crystal	symmetry	functional	result
tetragonal Ga2Pd7Hf	I4/mmm, #139	ML-DFT-r2SCAN	imaginary part of the interband dielectric function at 2 eV 31.2
tetragonal Au2RhAgGa2La13	I-4m2, #119	ML-DFT-r2SCAN	unscreened intraband plasma energy 1.74 eV